| Crystal | Space group | Case | Theory | Remark | Result |
|---|---|---|---|---|---|
| La3Si2O7F3 | P21 | - | ML-r²SCAN | - | ion-clamped dielectric constant 3.19 |
| amorphous Al71Se29 oxide | - | - | ML-r²SCAN | a learned potential made the glass | ΔEf -2.66 eV/atom |
| Pt3Ta3Sc4Mg3O21 | Pmmm | - | ML-r²SCAN | - | enthalpy of formation -2.71 eV/atom |
| Sm2Si3Ag2O10 | Cm | - | ML-r2SCAN, quasi-harmonic to first order | - | r²SCAN orientation-averaged coefficient of linear thermal expansion at 300 K 6.0 ppm/K |
| TiGa3(101)/tetragonal MoO2(101) stack, lattice match 2 | - | - | ML-r2SCAN+rVV10 | this method failed a lab check | interfacial work of separation 2.55 J/m^2 |
| SnHfO4 | I41/amd | - | ML-r2SCANh | - | ion-clamped dielectric constant 4.10 |
| amorphous Si61Mg39 oxynitride with 43% N | - | - | ML-r2SCAN+rVV10 | a learned potential made the glass | modulus of elasticity in tension 146 GPa |
| calcium metavanadate (CaV2O6) | P21/c | (012) surface | ML-r²SCAN | - | ionization potential (IP) 7.38 eV |